Estimated by a model fitted to DFT

According to surrogate HSE06, the $\mathrm{Se_{Si}}$-$\mathrm{Sr_{Si}}$ associate in Si (remark: shallow levels aren't counted) has a transition level below conduction band (+2/+1) of 0.93 eV.
According to ML-predicted HSE06, the $\mathrm{Ta_{Zn}}$-$\mathrm{Cu_{i}}$ associate in ZnSe (remark: shallow levels aren't counted) has a transition level below conduction band (+1/0) of 0.62 eV.